Estimates, from a fitted model

K2Al0.2In0.8H2Cl5O has a room-temperature ML-estimated bandgap of 4.9 eV.

the indium aluminum gallium sulfide In0.96Al0.04GaS3 has a room-temperature ML-estimated bandgap of 3.0 eV.

CsSnCO3F has a room-temperature ML-estimated bandgap of 5.9 eV.

FeSb2S4I has a room-temperature ML-estimated bandgap of 1.5 eV.